Estimates for ideal, clean interfaces

| formula | functional | remark | result |
|---|---|---|---|
| film of cubic LaNi2(100) on orthorhombic Ru4Si3(001) | ML-r²SCAN+rVV10 | - | interface separation energy 3.5 J m⁻² |
| Fm-3m Al(111) on P6222 NbGe2(10-10) | ML-r²SCAN+rVV10 | - | interface separation energy 2.5 J m⁻² |
| film of β-Mg2Si(110) on tetragonal InGaSb2(100) [zincblende (110)] | ML-r²SCAN+rVV10 | - | interface separation energy 1.4 J m⁻² |
| P6/mmm HfB2(0001) on P-421m BaTe3(101) | ML-r²SCAN+rVV10 | this method failed a lab check: work of separation | interface separation energy 3 J m⁻² |
| film of orthorhombic SrN6(011) on tetragonal CuGaSe2(101) | ML-r²SCAN+rVV10 | - | interface separation energy 0.4 J m⁻² |
| I4/m Ta4N5(100) on P4/mmm Ba2Nb5O9(001) | ML-r²SCAN+rVV10 | - | interface separation energy 1.9 J m⁻² |
| film of NiAl(110) on cuprite-type Cu2O(111) | ML-r²SCAN+rVV10 | this method failed a lab check: a work of adhesion's change between two substrates | work of interfacial separation per unit area 2.2 J m⁻² |
| P4/mmm MnGa(001) on P-31m Ta2N(11-2-1) | ML-r²SCAN+rVV10 | - | interface separation energy 4 J m⁻² |
| Im-3m K(100) on Pm-3n V3Si(100) | ML-r²SCAN+rVV10 | - | interface separation energy 0.9 J m⁻² |
| film of rhombohedral LaAlO3(10-14) on rhombohedral GeTe(11-20) | ML-r²SCAN+rVV10 | - | interface separation energy 0.8 J m⁻² |
| film of B2 PrHg(111) on tetragonal Sr3SiO5(110) | ML-r²SCAN+rVV10 | this method failed a lab check: work of separation | interface separation energy 1.6 J m⁻² |
| film of C49 ZrSi2(001) on cubic Fe4N(100) | ML-r²SCAN+rVV10 | - | interface separation energy 3.9 J m⁻² |
| film of CsCl-type TiTc(100) on rhombohedral RbHoS2(10-11) | ML-r²SCAN+rVV10 | this method failed a lab check: work of separation | interface separation energy 1.4 J m⁻² |
| film of L12 Ni3Si(100) on rhombohedral RbLaO2(10-14) | ML-r²SCAN+rVV10 | this method failed a lab check: work of separation | interface separation energy 1 J m⁻² |
| film of cubic CoSi(110) on NaCl-type ThSe(100) | ML-r²SCAN+rVV10 | - | interface separation energy 2.4 J m⁻² |
| P63/mmc TaS2(0001) on P63mc Ru7B3(10-10) | ML-r²SCAN+rVV10 | - | interface separation energy 2.1 J m⁻² |
| Im-3m W(100) on P63/mcm Ti5Si3(10-10) | ML-r²SCAN+rVV10 | - | interface separation energy 5.1 J m⁻² |
| film of trigonal Sm2O2S(01-11) on monoclinic Bi2In4S9(001) | ML-r²SCAN+rVV10 | - | interface separation energy 0.7 J m⁻² |
| Pm-3m HfIr3(111) on P4/mmm TiAl(101) | ML-r²SCAN+rVV10 | - | interface separation energy 5.5 J m⁻² |
| R-3m PtCoO2(11-20) on Fm-3m LiH(100) | ML-r²SCAN+rVV10 | this method failed a lab check: work of separation | interface separation energy 1.9 J m⁻² |
| film of hexagonal SrAg5(0001) on orthorhombic Sr2Nb2O7(010) | ML-r²SCAN+rVV10 | this method failed a lab check: work of separation | interface separation energy 0.8 J m⁻² |
| film of tetragonal Fe2B(101) on cubic CsPbBr3(110) | ML-r²SCAN+rVV10 | this method failed a lab check: work of separation | interface separation energy 0.6 J m⁻² |
| film of orthorhombic V2MoO8(010) on rhombohedral InSe(0001) | ML-r²SCAN+rVV10 | - | interface separation energy 0.3 J m⁻² |
| film of Re(0001) on Ti-ended orthorhombic perovskite-type CaTiO3(010) | ML-r²SCAN+rVV10 | this method failed a lab check: a work of adhesion's change between two substrates | work of interfacial separation per unit area 1.7 J m⁻² |